Approximate values from a learned model for real and hypothetical materials (not simulated directly).

We ran ML-r2SCAN on a (110)-oriented Pt2CuCs surface [No. 227] and found that its work function is 2.7 eV.
We ran ML-HSE06 on Mg on V's site in V2O5 [Pnma] (remark: further charges may be stable) and found that its ε(0/-) − Ev is 2.4 eV.